Within ML-HSE06, amorphous Ge26Ga5Sb15Te40Se14 (remark: a learned potential made the glass) is found to have an estimated Eg excluding tail states of 1.4 eV. an orthorhombic P (010)/monoclinic Gd3BiO3 (100) junction was studied in ML-r²SCAN+rVV10 with HSE06 band edges (remark: 4f levels left out), where its VBM of the film relative to the substrate equals -0.5 eV. MoAuF3 in Cm was studied in ML-HSE06, where its optical dielectric constant equals 5.1. Within ML-r²SCAN+rVV10, the (100) surface of Ag2HgSiSe4 in I-4 is found to have an ionization energy of 5.6 eV. rubidium molybdate in Fd-3m was studied in ML-HSE06, where its estimated E_gap equals 6.1 eV. the YPt3–diamond (111) interface was studied in ML-r²SCAN, where its interfacial energy equals 3.6 J m-2. Within ML-r²SCAN, a neutral O vacancy in Hf3O in P6322 (O-rich) is found to have a defect formation energy of 5.9 eV. Within ML-r²SCAN+rVV10, ZrC (100)/1L-GeS is found to have an ideal work of separation (unrelaxed) of 1.0 J m-2. Within ML-HSE06+D3, Na3LiSn4P4S4 in P21/m is found to have an estimated E_gap of 1.7 eV. A neutral Ba vacancy in BaCuIn2 in Cmcm (Ba-rich) was studied in ML-r²SCAN, where its defect formation energy equals 2.4 eV. Within ML-r²SCAN+rVV10, the (20-25) surface of Sc3SiB5 in R32 is found to have a vacuum work function of 3.8 eV. Within ML-r²SCAN, a Nb3Ir gate electrode on amorphous Al2O3 (remark: a learned potential made the glass) is found to have a work of separation W_sep without relaxation of 2.7 J m-2. YPSe4 in C2/m was studied in ML-r²SCAN+rVV10, where its effective mass of electrons equals 0.6 mₑ. C8H18Cl4Ga2O4Pt in P21/c was studied in ML-HSE06, where its estimated E_gap equals 4.7 eV. MgZr4Sn5 in P4/mmm was studied in ML-r²SCAN, where its unscreened plasma frequency equals 4.5 eV. TiPd3In2 in R-3m was studied in ML-r²SCAN, where its room-temperature resistivity equals 40 micro-ohm cm.